Calculated results with some random noise added

formula, symmetry, system, theory, remark, result
fluorite calcium fluoride, -, H–La complex (H_i–La_Ca), approximate HSE06, -, binding energy Eb for neutral defects (> 0 is attractive) 3.54 eV
WSe2, P63/mmc, "Ag migration by the interstitial mechanism, bulk 2H, charge +1", approximate HSE06, -, migration barrier in the (0 0 1) plane 0.25 eV
4H-silicon carbide, -, O–Ge complex (O_i–Ge_Si), approximate HSE06, -, donor level (+/0) above Ev 0.12 eV
diamond cubic silicon, -, Ga–Au complex (Ga_Si–Au_Si), approximate HSE06, -, binding energy Eb for Au_Si^+ + Ga_Si^- ⇌ (Au_Si–Ga_Si)^0 (> 0 is attractive) 0.78 eV
A-lanthana, -, vacancy–Al complex (V_O–Al_La), approximate HSE06, -, binding energy Eb for Al_La^0 + V_O^2+ ⇌ (Al_La–V_O)^2+ (> 0 is attractive) 0.29 eV
monoclinic HfO2, P21/c, W on Hf's site next to Zr on Hf's site, approximate HSE06, -, binding energy Eb for W_Hf^- + Zr_Hf^0 ⇌ (W_Hf–Zr_Hf)^- (> 0 is attractive) -0.2 eV
theta-aluminum oxide, -, H–Si complex (H_i–Si_Al), approximate HSE06, -, binding energy Eb for EF at midgap (> 0 is attractive) -0.5 eV
wurtzite GaN, P63mc, In on Ga's site next to Mg on Ga's site, approximate HSE06, a level of In_Ga–Mg_Ga(0) may be missing, binding energy Eb for In_Ga^0 + Mg_Ga^0 ⇌ (In_Ga–Mg_Ga)^0 (> 0 is attractive) -0.1 eV
HZO, No. 7, "vacancy–Sr complex (V_O–Sr_Hf), an ordered alloy", approximate HSE06, -, binding energy Eb for Sr_Hf^2- + V_O^2- ⇌ (Sr_Hf–V_O)^4- (> 0 is attractive) 0.24 eV
zinc-blende GaAs, F-43m, Ga on As's site next to In on Ga's site, approximate HSE06, -, double acceptor level (-/2-) below Ec 0.4 eV
w-aluminum nitride, -, Be–Be complex (Be_Al–Be_Al), approximate HSE06, -, double acceptor level (-/2-) below Ec 3.61 eV
zinc-blende InP, F-43m, Be on In's site next to N on P's site, approximate HSE06, -, binding energy Eb for EF at midgap (> 0 is attractive) -0.58 eV